a-Lu–Al–O–N (28.2 at.% Lu, 18 at.% Al, 22.6 at.% O and 31.2 at.% N) | ML-DFT-r2SCAN (remark: a learned potential made the glass) | static dielectric constant 15.7
Si$_5$In$_8$OBa$_2$F$_4$(111) surface (C2/c) | ML-r2SCAN+rVV10 | ionization potential 4.01 eV
MgZn3O4 (Pmn21), (120) surface | ML-r2SCAN+rVV10 | surface energy 1.39 J/m²
Ti$_3$C$_2$Cl$_2$/monolayer WSi$_2$N$_4$ junction | ML-r2SCAN+rVV10 | unrelaxed work of separation 0.30 J/m²
AuS$_2$O$_6$F$_2$ (P$\bar{1}$) | ML-r2SCAN+rVV10 | mean electron effective mass 16.6 electron masses
As (01$\bar{1}$2)/monolayer α-In$_2$Se$_3$ (tetrahedral In down) junction | ML-r2SCAN+rVV10 | unrelaxed work of separation 0.28 J/m²
lanthanum rhodium oxide(001) surface (Cmcm) | ML-DFT-r2SCAN | surface energy 1.53 J/m²
amorphous N68Al27Sr5 oxide | ML-r2SCAN with HSE06's shift (remark: a learned potential made the glass; this method failed a lab check) | predicted Tauc gap 4.73 eV
β-Al1.5In0.25Ga0.25O3/β-AlGaO3 on β-Al1.25Ga0.75O3(001) | an ML model of a dielectric-dependent hybrid+SOC (remark: this method failed a lab check) | hole barrier from the first layer into the second -0.11 eV
bilayer CaCl2(H2O)2 | ML-r2SCAN+rVV10 (remark: this method failed a lab check) | work of separation 0.410 J/m²
Fe (110) bonded to diamond-type C (110) | ML-r2SCAN+rVV10 (remark: this method failed a lab check) | work of separation 5.15 J/m²
TmPS4 (P21/c), (010) surface, from the bulk band edges | ML-r2SCAN+rVV10 (remark: 4f levels left out) | ionization potential 6.74 eV
Mg$_4$Sc$_9$Ge$_8$N$_{24}$ (Immm) | ML-DFT-r2SCAN | predicted band gap 0.00 eV
a-In$_{15.4}$Si$_{15.1}$Zn$_{8.1}$O$_{61.4}$ | ML-DFT-r2SCAN (remark: a learned potential made the glass) | static dielectric constant 10.1
β-Al$_{0.5}$In$_{0.25}$Ga$_{1.25}$O$_3$/β-(Al$_{0.75}$In$_{0.25}$)$_2$O$_3$ heterojunction (substrate: β-AlGaO$_3$(001)) | an ML model of a dielectric-dependent hybrid+SOC (remark: this method failed a lab check) | hole barrier from the first layer into the second 0.30 eV
CaTi$_3$SnRh(111) surface (Pmmm) | ML-DFT-r2SCAN | work function 3.46 eV